Estimated by a model fitted to DFT

{"compound": "zinc-blende BN", "system": "Au_i diffusion, q=0", "method": "estimated HSE06 hybrid DFT", "migration barrier [eV]": 1.43}
{"compound": "Ga2O3", "space_group": "C2/m", "system": "Re migration by the interstitial mechanism, β-phase, charge +1", "method": "estimated r2SCAN meta-GGA", "migration barrier [eV]": 1.19}
{"compound": "bixbyite In2O3", "system": "W_i diffusion, q=+3", "method": "estimated r2SCAN meta-GGA", "migration barrier [eV]": 1.79}
{"compound": "orthorhombic Si2N2O", "system": "F_i diffusion, q=+1", "method": "surrogate HSE06 hybrid DFT", "migration barrier [eV]": 1.74}
{"compound": "4H-SiC", "system": "Fe_i diffusion, q=+3", "method": "ML-estimated r2SCAN meta-GGA", "migration barrier [eV]": 2.81}
{"compound": "ZnO", "space_group": "P63mc", "system": "Fe migration by the interstitial mechanism, wurtzite, charge 0", "method": "surrogate r2SCAN meta-GGA", "migration barrier [eV]": 0.71}
{"compound": "BeO", "space_group": "P63mc", "system": "vanadium migration by the interstitial mechanism, wurtzite, charge 0", "method": "ML-predicted r2SCAN meta-GGA", "migration barrier [eV]": 1.54}
{"compound": "zinc-blende InP", "system": "Mo_i diffusion, q=+2", "method": "estimated r2SCAN meta-GGA", "migration barrier [eV]": 1.19}
{"compound": "TiO2", "space_group": "P42/mnm", "system": "Se migration by the vacancy mechanism, rutile, on O's site, paired with a vacancy of O, charge +2", "method": "ML-estimated r2SCAN meta-GGA", "migration barrier [eV]": 1.92}
{"compound": "WSe2", "space_group": "P63/mmc", "system": "Ti migration by the interstitial mechanism, bulk 2H, charge +1", "method": "ML-estimated HSE06 hybrid DFT", "migration barrier [eV]": 1.47}
{"compound": "zinc-blende GaSb", "system": "V_Ga-mediated Hf_Ga diffusion, q=+1", "method": "ML-estimated r2SCAN meta-GGA", "migration barrier [eV]": 1.89}
{"compound": "Y3Al5O12", "space_group": "Ia-3d", "system": "W migration by the interstitial mechanism, garnet, charge 0", "method": "ML-HSE06 hybrid DFT", "migration barrier [eV]": 1.17}